Machine-learning estimates for known or invented materials (not simulated directly)

With ML-r2SCAN+rVV10 with HSE06 band edges, we obtain for Pm-3m PaIr3(110) on P42/mnm MgF2(101), fit 2 (remark: this method failed a lab check) an EF − Ev at the interface of 6.75 eV.